Properties predicted by machine learning for possibly hypothetical materials (not simulated directly).

## AsCoIrCu (space group F-43m)
ML-r2SCAN results
DOS at the Fermi level (SOC included): 0.36 per eV per atom

## TaTi6Nb2VCo7 (space group Pmm2)
ML-r2SCAN results
DOS at the Fermi level (SOC included): 0.7 per eV per atom

## HfAlMnRh (space group Pmm2)
ML-r2SCAN results
DOS at the Fermi level (SOC included): 0.47 per eV per atom

## Ac3Sc5Mn4NiPt9 (space group C2/m)
ML-r2SCAN results
DOS at the Fermi level (SOC included): 0.53 per eV per atom

## Y15Lu2Ag5Sn2 (space group I-4m2)
ML-r2SCAN results
DOS at the Fermi level (SOC included): 0.8 per eV per atom

## BaCa2Al (space group P4mm)
ML-r2SCAN results
DOS at the Fermi level (SOC included): 0.60 per eV per atom

## Pd8Ag (space group I4/mmm)
ML-r2SCAN results
DOS at the Fermi level (SOC included): 1.4 per eV per atom

## Fe3Rh4Sb (space group I4/mmm)
ML-r2SCAN results
DOS at the Fermi level (SOC included): 0.51 per eV per atom